Surrogate-model predictions

compound, theory, remark, work of separation [J/m²]
NbN(101̄0) [P6̄m2] on PtAs₂(110) [Pa3̄], ML-predicted r²SCAN+rVV10, this method failed a lab check: work of separation, 1.06
Fm-3m LaSb(100) on I4/mmm NbGa3(001), ML-predicted r²SCAN+rVV10, -, 1.58